Estimates, from a fitted model

ML-estimated fundamental gap [electron volts]:
Cs4Na3Sc3Pd6S14 1.51
Sm2TeO0.6S1.4 1.93
Tb0.1Sm0.9VSe4 0.83
KH4BO4 6.57
Cr3SbTe6 0.17
Ta0.06Mo0.94Se2 1.45
In7Sb3As4 (F-43m, #216) 0.14
GaAs0.92Bi0.08 (F-43m, #216) 0.94
TlBiS3 1.06
Sr6.4056Ba1.6014Si2.043Bi7.949S24 1.55
ErScO3 5.87
Pd3Bi6Se10I 0.55
Sb0.88Bi0.12SBr 2.03
RbNaP2MoO9 2.80
Na4Ta2O7 (C2/m, #12) 4.38
Sb4Pb9S15 1.29
SrCuSF0.3H0.7 2.35
LiGa0.4In0.6Te2 1.79
SiPbS3 2.63
BaHo1.8Y0.2CoO5 (Pnma, #62) 2.34
SmVZn2O6 2.87
InBi1.95Sb0.05O4Cl 2.40
Li2Zn0.96Cd0.04SnS4 2.89
KPrZrO4 5.02
RbSrF3 10.25
Zn2TeWO7 4.13
CeLa5IO11 3.36
AgScSe2 1.35
LiNb0.22Ta0.78O3 4.15
CsY0.37La0.63CdSe3 2.56
CuBi(PS3)2 1.48
Cs0.94Rb0.06O2 2.04